BeZnSeS (Amm2) by ML-r2SCAN meta-GGA (remark: without LO-TO splitting) -> highest optical phonon frequency at Γ 559 cm-1
As25Ca14In28N7SnSr4 (P3m1) by ML-HSE06 hybrid DFT -> predicted band-gap energy 0.56 eV
Ti2CCl2–GaS monolayer interface by ML-r2SCAN+rVV10 with HSE06 band edges (remark: this method failed a lab check) -> Schottky barrier height for electrons 1.10 eV
CCuLa2Pt6 (I4mm) by ML-r2SCAN meta-GGA -> Drude plasma frequency 3.47 eV
Hf(0001) deposited on LaAlO3(11−20) by ML-r2SCAN+rVV10 with HSE06 band edges -> Schottky barrier height for electrons 0.96 eV
(21-31) Au2V surface (P6/mmm) by ML-r2SCAN meta-GGA -> workfunction 4.54 eV
β-In0.25Ga1.75O3/β-AlIn0.25Ga0.75O3 on β-Al1.5Ga0.5O3(001) by an ML model of a dielectric-dependent hybrid + SOC (remark: this method failed a lab check) -> valence band offset (β-In0.25Ga1.75O3 relative to β-AlIn0.25Ga0.75O3) 0.16 eV
GeO2Sr (P42/m) by ML-r2SCAN meta-GGA -> static εr 10.9
RbAlSe2 (I-42d), neutral Rb vacancy, Rb-rich by ML-r2SCAN meta-GGA -> ΔEf 3.76 eV
KNb3O8 (potassium triniobate) (Cmcm), S_O center by ML-HSE06 hybrid DFT (remark: further charges may be stable) -> (0/+1) level relative to the valence band maximum 1.70 eV
Al0.4K0.35Si0.15Ti0.1O1.275 glass by ML-r2SCAN+rVV10 (remark: a learned potential made the glass) -> density (d) 2.51 g/cc
amorphous Al59Ir41 oxide by ML-r2SCAN meta-GGA (remark: a learned potential made the glass) -> static dielectric constant 11.0